Surrogate-model predictions

Fd-3m Bi2Ir2O7(100) on Pnma TlF3(101)
functional: estimated r2SCAN+rVV10
remark: this method failed a lab check: work of separation
separation work: 1.88 J m-2

P63/mmc Mg(10-11) on R3m InSe(0001)
functional: estimated r2SCAN+rVV10
remark: this method failed a lab check: work of separation
separation work: 0.38 J m-2

ZrTe2(0001)/TiO2(101) (I4_1/amd) interface
functional: estimated r2SCAN+rVV10
remark: this method failed a lab check: work of separation
separation work: 0.3 J m-2

LiZn(100)/MgB2(10-10) interface
functional: estimated r2SCAN+rVV10
separation work: 2.77 J m-2

SiO2(101) (I-42d)/ZnGeO3(0001) interface
functional: estimated r2SCAN+rVV10
separation work: 0.87 J m-2

WC(10-10)/CaZrO3(010) interface
functional: estimated r2SCAN+rVV10
remark: this method failed a lab check: work of separation
separation work: 1.42 J m-2

Rb2SnCl6(111)/SrIn2P2(0001) interface
functional: estimated r2SCAN+rVV10
separation work: 1.04 J m-2

P-62m TaN(10-10) on Fm-3m Co2MnAl(110)
functional: estimated r2SCAN+rVV10
separation work: 3.82 J m-2

Lu(0001)/Mo3B2(110) interface
functional: estimated r2SCAN+rVV10
separation work: 4.55 J m-2

NbP(103)/NiSb(10-10) interface
functional: estimated r2SCAN+rVV10
separation work: 1.46 J m-2

TaRu(110)/Be(10-10) interface
functional: estimated r2SCAN+rVV10
separation work: 4.47 J m-2

Fm-3m Co2MnGa(110) on P63/mmc PdTe(10-10)
functional: estimated r2SCAN+rVV10
separation work: 2.26 J m-2

TaTe2(20-1)/BaMg2P2(0001) interface
functional: estimated r2SCAN+rVV10
remark: this method failed a lab check: work of separation
separation work: 0.54 J m-2

P63/mmc Tb(0001) on Fm-3m Na2Se(111)
functional: estimated r2SCAN+rVV10
remark: this method failed a lab check: work of separation
separation work: 0.6 J m-2

Fm-3m TaN(100) on Pnnm NiSb2(101)
functional: estimated r2SCAN+rVV10
separation work: 1.71 J m-2

Im-3 IrAs3(100) on Fm-3m SrSe(100)
functional: estimated r2SCAN+rVV10
separation work: 0.49 J m-2

HfSi2(001)/LaCuOS(101) interface
functional: estimated r2SCAN+rVV10
remark: this method failed a lab check: work of separation
separation work: 1.38 J m-2

V3Ge(111)/TaTe2(20-1) interface
functional: estimated r2SCAN+rVV10
separation work: 2.23 J m-2

MoC(11-20)/Cr(110) interface
functional: estimated r2SCAN+rVV10
separation work: 4.34 J m-2

Co2FeAl(100)/CuInSe2(110) interface
functional: estimated r2SCAN+rVV10
remark: this method failed a lab check: work of separation
separation work: 2.07 J m-2

HfRu(110)/YSF(10-10) interface
functional: estimated r2SCAN+rVV10
remark: this method failed a lab check: work of separation
separation work: 1.44 J m-2

Tc(10-11)/ScAlN2(010) [wurtzite (10-10)] interface
functional: estimated r2SCAN+rVV10
remark: this method failed a lab check: work of separation
separation work: 3.13 J m-2

Sc3InN(100)/BeO(10-10) interface
functional: estimated r2SCAN+rVV10
remark: this method failed a lab check: work of separation
separation work: 1.49 J m-2

hexagonal Co(10-11)/hexagonal CdSe(10-10) interface
functional: estimated r2SCAN+rVV10
remark: this method failed a lab check: work of separation
separation work: 1.28 J m-2

Pmc21 AlGaN2(010) [wurtzite (10-10)] on Fd-3m C(111)
functional: estimated r2SCAN+rVV10
separation work: 3.67 J m-2

ZrB12(111)/TmAu(111) interface
functional: estimated r2SCAN+rVV10
separation work: 3.67 J m-2

GaSb(110)/As2Te3(201) interface
functional: estimated r2SCAN+rVV10
separation work: 0.28 J m-2

K3Sb(10-11)/Cs2HgO2(110) interface
functional: estimated r2SCAN+rVV10
separation work: 0.4 J m-2

WS2(0001)/hexagonal GaN(10-10) interface
functional: estimated r2SCAN+rVV10
separation work: 0.39 J m-2

Pa-3 PdSb2(111) on P-3m1 BaMg2As2(0001)
functional: estimated r2SCAN+rVV10
remark: this method failed a lab check: work of separation
separation work: 1.81 J m-2

I4/mmm TiGa3(112) on Fm-3m KF(100)
functional: estimated r2SCAN+rVV10
remark: this method failed a lab check: work of separation
separation work: 0.58 J m-2

ScB2(11-20)/NbAs(001) interface
functional: estimated r2SCAN+rVV10
separation work: 4.62 J m-2